Estimates for ideal, clean interfaces

compound	functional	work of separation [J/m2]
tetragonal BaNb7O9(001) covered by hexagonal nickel antimonide (10-11)	estimated r2SCAN+rVV10	1.4
rhombohedral PdCoO2(0001) covered by cubic calcium(100)	estimated r2SCAN+rVV10	4.9